Estimated by a model fitted to DFT

Formula	Theory	Remark	Result
P-62m Pt2Ge(11-21) on I4/m CsAgO(101)	ML-predicted r2SCAN+rVV10	this method failed a lab check: work of separation	separation work 0.9 J/m2
rhombohedral Ge₄As₂Te₇(0001)/monoclinic V₂O₅(001) interface	ML-predicted r2SCAN+rVV10	-	separation work 0.4 J/m2
rhombohedral NaErS₂(10-11)/trigonal CaMg₂N₂(0001) interface	ML-predicted r2SCAN+rVV10	-	separation work 0.7 J/m2
P21/c La2Si2O7(011) on P-4m2 Si3Ge(112) [diamond structure (110)]	ML-predicted r2SCAN+rVV10	-	separation work 1 J/m2
hexagonal YB₂(11-20)/fcc Au(111) interface	ML-predicted r2SCAN+rVV10	-	separation work 2.9 J/m2
tetragonal Mo₅Si₃(110)/hexagonal Zr₅Si₃(10-10) interface	ML-predicted r2SCAN+rVV10	-	separation work 3.9 J/m2
monoclinic MoO₂(10-1)/orthorhombic CaNb₂O₄(010) interface	ML-predicted r2SCAN+rVV10	this method failed a lab check: work of separation	separation work 1.9 J/m2
P63/mmc NiSb(10-11) on R3m MoS2(0001)	ML-predicted r2SCAN+rVV10	this method failed a lab check: work of separation	separation work 1 J/m2
cubic Ir(110)/C15 YNi₂(110) interface	ML-predicted r2SCAN+rVV10	-	separation work 5 J/m2
Ca(111) on a PbWO₄(101) substrate	ML-predicted r2SCAN+rVV10	this method failed a lab check: a work of adhesion's change between two substrates	ideal work of separation (W_sep) 1.4 J/m2
orthorhombic PtGe(101)/tetragonal Ta₂Si(112) interface	ML-predicted r2SCAN+rVV10	-	separation work 3.5 J/m2
A15 Cr₃Si(111)/hexagonal Ba₄Ta₂O₉(0001) interface	ML-predicted r2SCAN+rVV10	this method failed a lab check: work of separation	separation work 1 J/m2